Surrogate-model predictions

formula  system  method  result
wurtzite GaN  first-neighbour pair formed by the V_Ga defect and the Mo-on-Ga substitution  ML-HSE06  neutral binding energy 3.75 eV
β-Si3N4  complex of B replacing a Si atom and Ga replacing a Si atom  ML-estimated HSE06  equilibrium binding energy at the valence band's top 0.66 eV
silicon  Ag on Si's site next to Bi on Si's site  ML-estimated HSE06  energy released by the reaction Ag_Si(0) + Bi_Si(+1) → Ag_Si–Bi_Si(+1) 0.38 eV
polar orthorhombic HfO2  Cd on Hf's site next to interstitial H  ML-HSE06  fixed-charge binding energy (q = +2) 0.27 eV
rutile SnO2  nearest-neighbor pair of Ga replacing a Sn atom and C in place of one Sn atom  estimated HSE06  binding energy (positive if they attract) (C_Sn(+1) + Ga_Sn(0) → C_Sn–Ga_Sn(+1)) 0.97 eV
wurtzite AlN  first-neighbour pair formed by the Mn-on-Al substitution and an interstitial Fe atom  ML-HSE06  reaction energy gain for Mn_Al(0) + Fe_i(+1) → Mn_Al–Fe_i(+1) 0.97 eV
monoclinic ZrO2  La at a Zr site beside Cu substituting for Zr  surrogate HSE06  binding energy (positive if they attract) (Cu_Zr(-2) + La_Zr(-1) → Cu_Zr–La_Zr(-3)) 0.22 eV
alpha-Al2O3  first-neighbour pair formed by one S atom in place of a host O atom and one Te atom in place of a host O atom  ML-predicted HSE06  binding energy (positive if they attract) (between neutral defects) 0.52 eV